Calculated results with some random noise added

HfZrO4, S_int [+2], ordered ferroelectric by approximate r2SCAN => hopping barrier for long-range diffusion (along [1 0 0]) 1.17 eV
wurtzite GaN, substitutional Al on the Ga sublattice next to an As_N substitution by approximate HSE06 => energy released by the reaction Al_Ga(0) + As_N(0) → Al_Ga–As_N(0) -0.46 eV